formula  symmetry  theory  predicted band gap [eV]
barium nickel neptunium sulfide (BaNiNpS3)  Cmcm  ML-HSE06  0.36